Estimated by a model fitted to DFT

Within estimated HSE06, an O_Ge substitution next to a Sb_Ge substitution in germanium is found to have a binding energy of the pair in charge state -1 of 1.35 eV.
A complex of La replacing a Sn atom and Ti on the Sn site in alpha-SnO was studied in estimated HSE06, where its binding energy (positive if they attract) (La_Sn(+1) + Ti_Sn(0) → La_Sn–Ti_Sn(+1)) equals 0.11 eV.
Within estimated HSE06, a single Ti atom replacing Si with Na substituting for Hf as its nearest neighbour in HfSiO4 in I41/amd (remark: shallow levels aren't counted) is found to have a +2/+1 ionization level above the VBM of 0.02 eV.
Within estimated HSE06, the N_O-Cr_i pair in rutile SnO2 is found to have a neutral complex dissociation energy of 1.45 eV.
The nearest-neighbour pair of one Mn atom in an interstitial position and the N-on-Si substitution in diamond cubic Si was studied in ML-HSE06 (remark: shallow levels aren't counted), where its +1/0 thermodynamic level below the CBM equals 0.6 eV.
Sb hopping via vacancies in TaC in Fm-3m (rock-salt, on Ta's site, paired with a vacancy of Ta) was studied in ML-r2SCAN, where its diffusion barrier equals 4.68 eV.
The Si_Se–V_Se complex carrying total charge 0 in ZnSe in F-43m (zinc-blende) was studied in ML-estimated r2SCAN, where its migration energy equals 1.81 eV.
Substitutional Si on the Ga sublattice beside substitutional Fe on the Ga sublattice in β-Ga2O3 was studied in ML-predicted HSE06, where its binding energy associated with Fe_Ga(0) + Si_Ga(+1) → Fe_Ga–Si_Ga(+1) equals 0.02 eV.
Within ML-HSE06, Ca on the Si sublattice adjacent to the C_Si substitutional defect in α-quartz SiO2 in P3221 is found to have a pair binding energy for a Fermi level at the valence band's top of 1.24 eV.
Within ML-predicted HSE06, the first-neighbour pair formed by Cu at a site normally held by B and substitutional C on the B site in cubic BN (remark: shallow levels aren't counted) is found to have a distance of the 0/-1 level below the conduction band of 3.36 eV.
Within estimated HSE06, a single N interstitial paired with an interstitial Cr atom at nearest-neighbour distance in ZB GaAs is found to have a binding energy (positive if they attract) (between neutral defects) of 1.55 eV.
Within ML-predicted HSE06, substitutional Sr on the Al site adjacent to one Fe atom in an interstitial position in α-Al2O3 (remark: shallow levels aren't counted) is found to have a (+3/+2) level measured from the valence band maximum of 0.25 eV.
Within estimated HSE06, the S_Si-F_i pair in 4H-SiC in P63mc is found to have a defect-pair binding energy for S_Si(+2) + F_i(-1) → S_Si–F_i(+1) of 1.44 eV.
Within ML-estimated r2SCAN, Ti atom at an interstitial site [+1] in BeO (wurtzite) is found to have an activation energy for migration of 1.63 eV.
Within ML-estimated r2SCAN, the +3 state of interstitially diffusing Mo in ZrO2 in P21/c (monoclinic) is found to have a hopping barrier for long-range diffusion of 2.56 eV.
Within ML-HSE06, a nearest-neighbor pair of N at a Ge site and Ga at a Si site in zinc-blende SiGe in F-43m (an ordered alloy) (remark: shallow levels aren't counted) is found to have a transition level above valence band (0/-1) of 0.89 eV.
The Y_Hf-Li_i pair in monoclinic HfO2 was studied in ML-HSE06, where its binding energy when E_F lies at mid-gap equals 0.32 eV.
Within ML-HSE06, Ta on Ga's site next to interstitial Ni in CuAu-type InGaAs2 (an ordered alloy) (remark: shallow levels aren't counted) is found to have a thermodynamic +1/0 level above the valence band of 0.55 eV.
Interstitial K atoms carrying total charge +1 in CaF2 in Fm-3m (fluorite-type) was studied in estimated HSE06, where its migration barrier equals 1.98 eV.
Within surrogate HSE06, a complex of an iron interstitial and a nickel interstitial in rock-salt MgO is found to have a binding energy of the complex formed via Fe_i(0) + Ni_i(0) → Fe_i–Ni_i(0) of 0.49 eV.
The O vacancy next to an extra, interstitial Fe atom in bixbyite Sc2O3 was studied in ML-estimated HSE06 (remark: shallow levels aren't counted), where its energy of the +1/0 transition above the valence band top equals 4.33 eV.
Within estimated HSE06, one K atom in an interstitial position in the first coordination shell of substitutional Lu on the Al site in wurtzite AlN in P63mc (remark: shallow levels aren't counted) is found to have a +1/-1 level, VBM-referenced of 5.28 eV.
Within surrogate HSE06, the As_N-Mo_Ga pair in wurtzite GaN is found to have an energy released by the reaction As_N(0) + Mo_Ga(+2) → As_N–Mo_Ga(+2) of 0.48 eV.
Within estimated HSE06, substitutional B on the C sublattice paired with a N atom at an interstitial site in diamond is found to have a binding energy (positive if they attract) (B_C(-1) + N_i(-1) → B_C–N_i(-2)) of -0.93 eV.